Machine-learning estimates, not calculations

α-calcium difluoride, Ge–vacancy complex (Ge_Ca–Va_Ca)
functional: estimated HSE06 hybrid DFT
binding energy (energy cost of separating the pair) for Ge_Ca′′ + Va_Ca′′ → (Ge_Ca-Va_Ca)′′′′: -1.16 eV

HfZrO₄ (hafnium zirconate) [No. 7], Ag–Ge complex (Ag_Zr–Ge_Hf), alloy in an ordered configuration
functional: estimated HSE06 hybrid DFT
binding energy (energy cost of separating the pair) for neutral defects: 0.65 eV